{"formula": "glassy K₀.₄₅Zr₀.₃₂P₀.₁₆Na₀.₀₇O₁.₃", "xc": "ML-r2SCAN+rVV10", "remark": "a learned potential made the glass", "modulus of elasticity in tension [GPa]": 43}
{"formula": "glassy In₀.₅₉W₀.₂₇Ge₀.₁₄O₁.₉₈", "xc": "ML-r2SCAN+rVV10", "remark": "a learned potential made the glass", "modulus of elasticity in tension [GPa]": 78}
{"formula": "glassy Ta₀.₉₄Y₀.₀₆O₂.₄₄", "xc": "ML-r2SCAN+rVV10", "remark": "a learned potential made the glass", "modulus of elasticity in tension [GPa]": 92}
{"formula": "melt-quenched amorphous Hf₀.₆₃Pb₀.₃₇", "xc": "ML-r2SCAN", "remark": "a learned potential made the glass; the modulus is about 15% above a fully relaxed glass's", "modulus of elasticity in tension [GPa]": 70}
{"formula": "glassy aluminum lead silicon oxynitride (Pb/(Al+Pb+Si) = 0.17, Si/(Al+Pb+Si) = 0.13, N/(N+O) = 0.5)", "xc": "ML-r2SCAN+rVV10", "remark": "a learned potential made the glass", "modulus of elasticity in tension [GPa]": 143}
{"formula": "melt-quenched amorphous Ta₀.₄₈Ti₀.₂₆Ni₀.₂₆", "xc": "ML-r2SCAN", "remark": "a learned potential made the glass; the modulus is about 15% above a fully relaxed glass's", "modulus of elasticity in tension [GPa]": 119}
{"formula": "glassy Zn₀.₆₃Sn₀.₂₃Ga₀.₁₄O₁.₃", "xc": "ML-r2SCAN+rVV10", "remark": "a learned potential made the glass", "modulus of elasticity in tension [GPa]": 107}
{"formula": "glassy Pb₀.₅Si₀.₂₇La₀.₂₃O₁.₃₈", "xc": "ML-r2SCAN+rVV10", "remark": "a learned potential made the glass", "modulus of elasticity in tension [GPa]": 44}
{"formula": "glassy silicon-nitrogen-hydrogen (64 at.% Si, 9 at.% N and 27 at.% H, 2.251 g/cc)", "xc": "ML-r2SCAN+rVV10", "remark": "a learned potential made the glass", "modulus of elasticity in tension [GPa]": 96}
{"formula": "glassy Se₀.₆₁Te₀.₃₉", "xc": "ML-r2SCAN+rVV10", "remark": "a learned potential made the glass", "modulus of elasticity in tension [GPa]": 16}
{"formula": "amorphous Zn60In23W11Ga6 oxide", "xc": "ML-r2SCAN+rVV10", "remark": "a learned potential made the glass", "modulus of elasticity in tension [GPa]": 90}
{"formula": "glassy Fe₀.₄₄B₀.₃₈Si₀.₁₈", "xc": "ML-r2SCAN", "remark": "a learned potential made the glass; the modulus is about 15% above a fully relaxed glass's", "modulus of elasticity in tension [GPa]": 213}